{"formula": "Rb6SrIn4Bi6", "sg": "P63/mmc", "case": "at 300 K", "xc": "ML-r2SCAN+rVV10", "isotopically pure lattice thermal conductivity [W/(m K)]": 0.47}
{"formula": "Al5OSi3", "sg": "I4/mcm", "xc": "ML-r²SCAN", "plasma frequency [eV]": 3.66}
{"formula": "K3LaH8Pt2", "sg": "Cccm", "xc": "ML-HSE06, on the structure from rev-vdW-DF2", "electronic permittivity in HSE06": 4.91}
{"formula": "AuIn3Pd12", "sg": "P4/mmm", "xc": "ML-r²SCAN", "formation energy [eV per atom]": -0.36}
{"formula": "La2O3", "sg": "P-3m1", "case": "Al on La's site", "xc": "ML-r²SCAN", "remark": "further charges may be stable", "transition level above valence band (0/-1) [eV]": 4.74}
{"formula": "NbSbO5", "sg": "P41212", "case": "neutral O vacancy, O-rich", "xc": "ML-r²SCAN", "formation energy [eV]": 2.87}
{"formula": "Ag2Mo2Se7", "sg": "P-1", "case": "Ag and Mo on each other's sites, charge: 0", "xc": "ML-r²SCAN", "energy to exchange two nearby atoms [eV]": 2.49}
{"formula": "BiAl0.75Ga0.25O3/K0.5Na0.5SbO3 heterojunction on K0.5Ag0.5NbO3(001)", "xc": "an ML model of a dielectric-dependent hybrid with spin–orbit coupling", "remark": "this method failed a lab check", "electron barrier from the first layer into the second [eV]": -1.89}
{"formula": "NiAs in contact with AlAs(110)", "xc": "ML-r2SCAN with HSE06 band edges", "remark": "this method failed a lab check", "electron barrier [eV]": 0.94}
{"formula": "Ca2O10Si2SnTi", "sg": "P-1", "case": "Li atom occupying a Ca lattice site (LiCa)", "xc": "ML-HSE", "remark": "further charges may be stable", "transition level above valence band (0/-1) [eV]": 1.14}
{"formula": "Bi6NiPd3Sb2", "sg": "R-3", "xc": "ML-r2SCAN+rVV10", "plasma frequency [eV]": 3.81}
{"formula": "bismuth", "sg": "R-3m", "case": "dilute Pt impurity", "xc": "ML-r2SCAN+rVV10", "heat of solution from its element [eV]": 0.73}